Surrogate-model predictions

When Fm-3m BaO(100) on Pnma NaMgF3(101) is calculated with surrogate r²SCAN+rVV10, the interface separation energy is 1.55 J m-2.

When P4/mmm CuAu(001) on Im-3m Cs(111) is calculated with surrogate r²SCAN+rVV10, the interface separation energy is 1.01 J m-2.

When the rhombohedral AgScO2(01-12)/cubic SnTe(110) interface is calculated with surrogate r²SCAN+rVV10, the interface separation energy is 0.54 J m-2.

When the hexagonal BaAg5(11-21)/cubic Nb(100) interface is calculated with surrogate r²SCAN+rVV10, the interface separation energy is 2.46 J m-2.

When the cubic TiTc(110)/cubic YPtSb(110) interface is calculated with surrogate r²SCAN+rVV10 (remark: this method failed a lab check: work of separation), the interface separation energy is 2.82 J m-2.

When the tetragonal CoPt(001)/orthorhombic Bi2GeO5(110) interface is calculated with surrogate r²SCAN+rVV10 (remark: this method failed a lab check: work of separation), the interface separation energy is 1.87 J m-2.

When the cubic Pd(110)/cubic Mo(110) interface is calculated with surrogate r²SCAN+rVV10, the interface separation energy is 4.94 J m-2.

When Pm-3n Nb3Sn(111) on Pmn21 TaIrTe4(001) is calculated with surrogate r²SCAN+rVV10, the interface separation energy is 1.63 J m-2.

When the hexagonal YB2(11-20)/cubic KHgF3(110) interface is calculated with surrogate r²SCAN+rVV10 (remark: this method failed a lab check: work of separation), the interface separation energy is 3.42 J m-2.

When the orthorhombic YGe3(010)/tetragonal Cu2ZnSnS4(001) interface is calculated with surrogate r²SCAN+rVV10 (remark: this method failed a lab check: work of separation), the interface separation energy is 2.67 J m-2.

When R3m BaTiO3(11-20) on P42/mnm SnO2(100) is calculated with surrogate r²SCAN+rVV10, the interface separation energy is 1.5 J m-2.

When the tetragonal Nb4N5(100)/tetragonal In(110) interface is calculated with surrogate r²SCAN+rVV10, the interface separation energy is 1.3 J m-2.

When the orthorhombic NiB(010)/hexagonal MoP(10-11) interface is calculated with surrogate r²SCAN+rVV10, the interface separation energy is 3.44 J m-2.

We ran surrogate r²SCAN+rVV10 on the cubic ScAl3(110)/cubic ZnCr2O4(110) interface (remark: this method failed a lab check: work of separation) and found that its interface separation energy is 2.77 J m-2.

We ran surrogate r²SCAN+rVV10 on the hexagonal Ti2InN(0001)/hexagonal Nb5N6(0001) interface and found that its interface separation energy is 2.4 J m-2.

When the cubic Nb3Au(110)/hexagonal Cd(10-10) interface is calculated with surrogate r²SCAN+rVV10, the interface separation energy is 2.91 J m-2.

We ran surrogate r²SCAN+rVV10 on the tetragonal HfH2(101)/orthorhombic AlGaN2(100) [wurtzite (11-20)] interface (remark: this method failed a lab check: work of separation) and found that its interface separation energy is 1.97 J m-2.

When the cubic Cu(100)/cubic Mg2Sn(111) interface is calculated with surrogate r²SCAN+rVV10 (remark: this method failed a lab check: work of separation), the interface separation energy is 1.57 J m-2.

We ran surrogate r²SCAN+rVV10 on the cubic GaAs(111)B/cubic PbTe(111) interface and found that its interface separation energy is 0.82 J m-2.

When Pm-3m TmTl(100) on Pm-3m KZnF3(100) is calculated with surrogate r²SCAN+rVV10 (remark: this method failed a lab check: work of separation), the interface separation energy is 3.14 J m-2.

We ran surrogate r²SCAN+rVV10 on the interface between Pd(001) and OsB2(210) (remark: this method has passed no lab check, and failed one on pairs that react) and found that its work of interfacial separation per unit area is 3.74 J m-2.

When the tetragonal WSi2(110)/monoclinic As2Te3(001) interface is calculated with surrogate r²SCAN+rVV10 (remark: this method failed a lab check: work of separation), the interface separation energy is 1.43 J m-2.

When the hexagonal C(0001)/hexagonal ScB2(11-20) interface is calculated with surrogate r²SCAN+rVV10, the interface separation energy is 0.75 J m-2.

We ran surrogate r²SCAN+rVV10 on the tetragonal FePd(101)/orthorhombic Fe3Al2Si4(001) interface and found that its interface separation energy is 3.62 J m-2.

We ran surrogate r²SCAN+rVV10 on the hexagonal SrPd5(10-10)/rhombohedral CdCN2(01-12) interface (remark: this method failed a lab check: work of separation) and found that its interface separation energy is 1.14 J m-2.

When the cubic Cr3Si(111)/cubic PbTe(100) interface is calculated with surrogate r²SCAN+rVV10 (remark: this method failed a lab check: work of separation), the interface separation energy is 2.29 J m-2.

We ran surrogate r²SCAN+rVV10 on I4/mcm CoSn2(110) on F-43m AlSb(100) (remark: this method failed a lab check: work of separation) and found that its interface separation energy is 1.85 J m-2.

We ran surrogate r²SCAN+rVV10 on the interface between La(001) and layered boron nitride-structured BN(0001) (remark: this method failed its lab check) and found that its work of interfacial separation per unit area is 0.31 J m-2.

When the cubic ZrW2(111)/trigonal SrSb2O6(11-20) interface is calculated with surrogate r²SCAN+rVV10 (remark: this method failed a lab check: work of separation), the interface separation energy is 4.48 J m-2.

When the cubic Ac(111)/cubic CoSi(111) interface is calculated with surrogate r²SCAN+rVV10, the interface separation energy is 2.94 J m-2.

When the orthorhombic CoB(210)/tetragonal Bi2OS2(001) interface is calculated with surrogate r²SCAN+rVV10 (remark: this method failed a lab check: work of separation), the interface separation energy is 1.21 J m-2.

When Pm-3m TlCl(100) on Fm-3m KCl(100) is calculated with surrogate r²SCAN+rVV10, the interface separation energy is 0.17 J m-2.